Neural-network predictions for real and hypothetical materials (not calculations)

ZnAs2 (zinc diarsenide) (P4_32_12) by ML-r2SCAN -> hole mass (along c) 0.61 m_e